Neural-network predictions for materials that may not exist (not first-principles results):

crystal & theory & remark & Young's modulus [GPa] \\
\hline
amorphous Si47Sc32La21 oxide & ML-r2SCAN+rVV10 & a learned potential made the glass & 87 \\
amorphous Se74Bi22Al4 oxide & ML-r2SCAN+rVV10 & a learned potential made the glass & 40.0 \\
amorphous Zr56Ge28Sc16 oxide & ML-r2SCAN+rVV10 & a learned potential made the glass & 119 \\
glassy 66.3HfO$_{2}$–20.5B$_{2}$O$_{3}$–13.3TiO$_{2}$ (mol%) & ML-r2SCAN+rVV10 & a learned potential made the glass & 114 \\
glassy Ge$_{50}$Se$_{34}$Te$_{16}$ & ML-r2SCAN+rVV10 & a learned potential made the glass & 29.9 \\
glassy Si$_{53}$B$_{32}$C$_{15}$ (2.315 g/cm3) & ML-r2SCAN+rVV10 & a learned potential made the glass & 151 \\
glassy 61.6La$_{2}$O$_{3}$–17Al$_{2}$O$_{3}$–21.4ZrO$_{2}$ (mol%) & ML-r2SCAN+rVV10 & a learned potential made the glass & 89 \\
glassy 38.9Ga$_{2}$O$_{3}$–33.3ZrO$_{2}$–27.8SiO$_{2}$ (mol%) & ML-r2SCAN+rVV10 & a learned potential made the glass & 103 \\